Surrogate-model predictions

Task: estimate the surrogate hybrid DFT (HSE06) result for Y on Al's site next to interstitial vanadium (V, which isn't a vacancy) in α-Al2O3 [R-3c] (remark: shallow levels aren't counted).
Answer: transition level above valence band (+3/+2) 2.27 eV